ML-r²SCAN+rVV10 gives KTe4Se2 (P1) a shear modulus of elasticity of 6.6 GPa.